Estimates from a network trained on simulations for known or invented materials (not calculations).

ML-r2SCAN+rVV10 with HSE06 band edges run on cubic NaF(100)/perovskite YScO3(110) interface finished: hole barrier from NaF into YScO3 = -3.49 eV
ML-r2SCAN+rVV10 run on amorphous P52Si48 oxynitride with 76% N (remark: a learned potential made the glass) finished: Young's modulus E = 183 GPa
ML-r2SCAN with HSE06's shift run on amorphous Si88Nb12 oxide (remark: a learned potential made the glass; this method failed a lab check) finished: estimated optical band gap (Tauc) = 5.22 eV
ML-r²SCAN run on Os3Co/SiO2 stack (remark: a learned potential made the glass; this method failed a lab check) finished: effective work function = 4.59 eV
ML-r2SCAN+rVV10 run on cubic PbTe(110) on trigonal Sc2C(0001), coincidence cell 2 (remark: this method failed a lab check) finished: work of separation = 2.18 J/m2
ML-r2SCAN+U run on Ni2O(SO4) in C2/m, at 300 K finished: κ_L (isotopically pure) = 1.62 W/(m·K)
ML-r²SCAN run on amorphous FeTaBP (atomic ratio Fe:Ta:B:P = 79:6:5:10) (remark: a learned potential made the glass; the modulus is about 15% above a fully relaxed glass's) finished: Young's modulus E = 150 GPa
ML-r²SCAN run on amorphous Fe89Ir8P3 (remark: a learned potential made the glass; the modulus is about 15% above a fully relaxed glass's) finished: Young's modulus E = 147 GPa
ML-r²SCAN run on monoclinic TlRb2Sb in P2_1/m, T/K = 300 finished: κ_L (isotopically pure) = 0.45 W/(m·K)
ML-r2SCAN+U and HSE06 run on orthorhombic Ti2Si2O7 in Pbam finished: electronic contribution to the dielectric constant = 3.41
ML-r²SCAN run on amorphous Si–Mg–Sr–Ga–O–N (19.6 at.% Si, 10.7 at.% Mg, 7.1 at.% Sr, 7.1 at.% Ga, 31.1 at.% O and 24.4 at.% N) (remark: a learned potential made the glass) finished: static dielectric constant = 10.1
ML-r²SCAN run on Sr3Hf7Pa14Ge8C14N2 in P63/mmc finished: modulus of rigidity = 82 GPa
ML-r²SCAN run on Si4Ge3C8 in P43212, (102) surface, from the bulk band edges finished: IP = 5.44 eV
ML-HSE run on trigonal CeNa2N2 in P-3m1 finished: estimated E_g = 2.41 eV
ML-r²SCAN run on rhombohedral SiHgGe2F12 in R-3 finished: average electron effective mass = 0.86 m₀
ML-r²SCAN run on WIr3 on an InAs(001) substrate finished: interfacial energy γ = 1.39 J/m2